Values estimated by a neural network for materials that may not exist.

When HgGaIO6 in P-31c is calculated with ML-DFT (r2SCAN), the average lattice thermal conductivity κ_L at 300 K without isotope scattering (Boltzmann transport equation, r2SCAN) is 4.1 W m-1 K-1. We ran ML-r²SCAN+rVV10 on Zn2Al2Se5 in P-3m1, trigonal (at 300 K) and found that its κ_lat without phonon-isotope scattering is 3.9 W m-1 K-1. When K4Be2GeIrSe8 in R3, rhombohedral is calculated with ML-r²SCAN+rVV10, the average lattice thermal conductivity κ_L at 300 K without isotope scattering (Boltzmann transport equation, r2SCAN) is 0.58 W m-1 K-1. We ran ML-DFT (r2SCAN) on BSbO4 in P3121, trigonal (at 300 K) and found that its κ_lat without phonon-isotope scattering is 4.9 W m-1 K-1. We ran ML-DFT (r2SCAN) on AgBiP2O7 in P21/c, monoclinic and found that its average lattice thermal conductivity κ_L at 300 K without isotope scattering (Boltzmann transport equation, r2SCAN) is 0.93 W m-1 K-1. When B24As3P in R3m (temperature: 300) is calculated with ML-r²SCAN+rVV10, the average lattice thermal conductivity κ_L at 300 K without isotope scattering (Boltzmann transport equation, r2SCAN) is 129 W m-1 K-1. When Pb2Cu(BO3)2 in P21/c (at 300 K) is calculated with ML-DFT (r2SCAN), the κ_lat without phonon-isotope scattering is 1.44 W m-1 K-1. When K2CdThS4 in P2/m, monoclinic (at 300 K) is calculated with ML-r²SCAN+rVV10, the κ_lat without phonon-isotope scattering is 1.72 W m-1 K-1. When AsO(PO4) in P4/n is calculated with ML-r²SCAN+rVV10, the average lattice thermal conductivity κ_L at 300 K without isotope scattering (Boltzmann transport equation, r2SCAN) is 14.0 W m-1 K-1. We ran ML-DFT (r2SCAN) on TaGaO4 in I41/amd, tetragonal and found that its average lattice thermal conductivity κ_L at 300 K without isotope scattering (Boltzmann transport equation, r2SCAN) is 12.2 W m-1 K-1. We ran ML-r²SCAN+rVV10 on AgZn2InS4 in I-42m, tetragonal (at 300 K) and found that its κ_lat without phonon-isotope scattering is 3.7 W m-1 K-1. We ran ML-DFT (r2SCAN) on cadmium metatantalate in P42/mnm, tetragonal (at 300 K) and found that its κ_lat without phonon-isotope scattering is 5.2 W m-1 K-1. When Mg2InB2AuSe8 in Cm is calculated with ML-r²SCAN+rVV10, the average lattice thermal conductivity κ_L at 300 K without isotope scattering (Boltzmann transport equation, r2SCAN) is 1.70 W m-1 K-1. When Sn4GeH3Br3O7 in Pbam, orthorhombic is calculated with ML-r²SCAN+rVV10, the average lattice thermal conductivity κ_L at 300 K without isotope scattering (Boltzmann transport equation, r2SCAN) is 0.94 W m-1 K-1. When NdZr2Ni3TlBi2 in Imm2, orthorhombic (temperature: 300) is calculated with ML-r²SCAN+rVV10, the average lattice thermal conductivity κ_L at 300 K without isotope scattering (Boltzmann transport equation, r2SCAN) is 5.6 W m-1 K-1. When KAs3S3 in Pnnm, orthorhombic (temperature: 300) is calculated with ML-r²SCAN+rVV10, the average lattice thermal conductivity κ_L at 300 K without isotope scattering (Boltzmann transport equation, r2SCAN) is 0.73 W m-1 K-1. We ran ML-DFT (r2SCAN) on BeAs2SiO8 in I-4m2, tetragonal (temperature: 300) and found that its average lattice thermal conductivity κ_L at 300 K without isotope scattering (Boltzmann transport equation, r2SCAN) is 14.0 W m-1 K-1. When ZnInSiN3 in P21, monoclinic (temperature: 300) is calculated with ML-DFT (r2SCAN), the average lattice thermal conductivity κ_L at 300 K without isotope scattering (Boltzmann transport equation, r2SCAN) is 36 W m-1 K-1. When Hf3GeO8 in P63/m, hexagonal (temperature: 300) is calculated with ML-DFT (r2SCAN), the average lattice thermal conductivity κ_L at 300 K without isotope scattering (Boltzmann transport equation, r2SCAN) is 4.5 W m-1 K-1. When melilite-type Sr2MnGe2O7 (at 300 K) is calculated with ML-r²SCAN+U, the κ_lat without phonon-isotope scattering is 1.09 W m-1 K-1. When HfNiIrO5 in P-1, triclinic (at 300 K) is calculated with ML-r²SCAN+U, the κ_lat without phonon-isotope scattering is 6.9 W m-1 K-1. When Zn2GeSiN4 in I-42m, tetragonal (at 300 K) is calculated with ML-DFT (r2SCAN), the κ_lat without phonon-isotope scattering is 66 W m-1 K-1. When LuB3O6 in R3c, rhombohedral is calculated with ML-DFT (r2SCAN), the average lattice thermal conductivity κ_L at 300 K without isotope scattering (Boltzmann transport equation, r2SCAN) is 3.21 W m-1 K-1. We ran ML-DFT (r2SCAN) on Ba6HfO8 in P6422 and found that its average lattice thermal conductivity κ_L at 300 K without isotope scattering (Boltzmann transport equation, r2SCAN) is 1.67 W m-1 K-1.